Crystal; Space group; System; Theory; Result
Ca4Ta6Ti6Ge2C9; No. 12; (001) surface plane; an ML model of the study of adsorption in HSE06+D4 (starting from r2SCAN's structures); C adsorption energy (HSE06+D4) 3.5 eV
Mg10Cd10Te3Se2S15; No. 9; temperature: 300; ML-r²SCAN; r2SCAN-BTE orientationally averaged lattice thermal conductivity at room temperature in the isotopically pure limit 4 W/(m K)
β-Ga2O3(001)/ScAs interface; -; -; ML-r²SCAN; energy per unit interface area -1.5 J/m^2
Ti2NF2 MXene; -; -; ML-r2SCAN+D4; predicted bandgap 0.0 eV